In5MgRh6 (space group P-3m1) by ML-r2SCAN -> estimated band gap 0.00 eV
HfO2 with a largely disordered RhOs overlayer, with 7 O/nm² at the interface by ML-r2SCAN (remark: a learned potential made the glass) -> unrelaxed work of separation 1.80 J/m²
BLaSc (space group P3m1), (01-13) surface plane by ML-r²SCAN+rVV10 -> surface energy 1.04 J/m²
Al8As7P (space group F-43m), neutral As vacancy (V_As), As-rich by ML-r²SCAN+rVV10 -> formation energy 4.52 eV